Machine-learning estimates, not calculations

Crystal  Space group  System  Method  Remark  Result
cassiterite (tin(IV) oxide)  -  Zn_Sn-Mg_Sn  estimated hybrid DFT (HSE06)  shallow levels aren't counted  (4-/3-) CTL above the VBM 2.62 eV
hexagonal gallium mononitride  -  Nᵢ-Beᵢ  estimated hybrid DFT (HSE06)  shallow levels aren't counted  (2+/3+) CTL above the VBM 0.14 eV
wurtzite aluminium nitride  -  Cᵢ-Sr_Al  ML-predicted hybrid DFT (HSE06)  shallow levels aren't counted  (0/+) CTL above the VBM 2.28 eV
zinc-blende gallium monoarsenide  F4̄3m, cubic  Ga_As-Ba_Ga  ML-predicted hybrid DFT (HSE06)  shallow levels aren't counted  (+/2+) CTL above the VBM 0.07 eV
3C-SiC  F-43m  As on C's site next to a vacancy of C  ML-predicted hybrid DFT (HSE06)  shallow levels aren't counted  (+/3+) CTL above the VBM 1.12 eV
monoclinic hafnium dioxide  -  W_Hf-C_Hf  estimated hybrid DFT (HSE06)  shallow levels aren't counted  (0/+) CTL above the VBM 3.65 eV
alpha-quartz silicon(IV) oxide  -  Y_Si-Te_O  ML-hybrid DFT (HSE06)  shallow levels aren't counted  acceptor ionization energy (-/0) 3.92 eV
theta-aluminium oxide  C2/m, monoclinic  Fᵢ-P_Al  estimated hybrid DFT (HSE06)  shallow levels aren't counted  (-/+) CTL above the VBM 4.77 eV
elemental silicon-I  -  Coᵢ-V_Si  ML-estimated hybrid DFT (HSE06)  shallow levels aren't counted  acceptor ionization energy (-/0) 0.68 eV
bixbyite indium sesquioxide  Ia3̄, cubic  Hᵢ-Mo_In  ML-estimated hybrid DFT (HSE06)  shallow levels aren't counted  (2+/3+) CTL above the VBM 1.98 eV
monoclinic gallia  -  Oᵢ-Be_Ga  ML-hybrid DFT (HSE06)  shallow levels aren't counted  acceptor ionization energy (-/0) 2.22 eV
diamond-cubic germanium  -  Mnᵢ-Sn_Ge  ML-estimated hybrid DFT (HSE06)  shallow levels aren't counted  (0/+) CTL above the VBM 0.64 eV
Cu2O  Pn-3m  Cl on O's site next to Cl on O's site  ML-hybrid DFT (HSE06)  shallow levels aren't counted  (0/2+) CTL above the VBM 0.86 eV
cubic diamond (carbon)  -  Oᵢ-Na_C  ML-hybrid DFT (HSE06)  shallow levels aren't counted  acceptor ionization energy (-/0) 2.05 eV
hexagonal lanthanum(III) oxide  P3̄m1, trigonal  Cᵢ-Zn_La  surrogate hybrid DFT (HSE06)  shallow levels aren't counted  (3+/4+) CTL above the VBM 0.16 eV
cubic yttrium(III) oxide  Ia3̄, cubic  N_O-Fe_Y  ML-hybrid DFT (HSE06)  shallow levels aren't counted  (2+/3+) CTL above the VBM 1.5 eV
ordered Hf₀.₅Zr₀.₅O₂  Pc, monoclinic  Sc_Hf-Na_Zr, chemically ordered alloy  surrogate hybrid DFT (HSE06)  shallow levels aren't counted  (4-/2-) CTL above the VBM 1.87 eV
2H-tungsten(IV) selenide  -  Wᵢ-V_Se  surrogate hybrid DFT (HSE06)  shallow levels aren't counted  (+/2+) CTL above the VBM 0.05 eV
beta-trisilicon tetranitride  -  P_Si-Nb_Si  surrogate hybrid DFT (HSE06)  shallow levels aren't counted  (3-/2-) CTL above the VBM 5.2 eV